monoclinic Ge3Ho6S9Se5Si in P21/c
functional: ML-r²SCAN
formation enthalpy: -1.61 eV/atom

ScNiBi(110)/AlSb(110), fit 2
functional: ML-r²SCAN+rVV10
remark: this method failed a lab check
work of separation (WoS): 1.89 J m⁻²

orthorhombic MnNbPt in Ama2
functional: ML-r²SCAN
ω_p: 2.12 eV

film of Nb3Pt on Ge(001)
functional: ML-r²SCAN with HSE06 band edges
remark: this method failed a lab check
Φ_Bn: 0.51 eV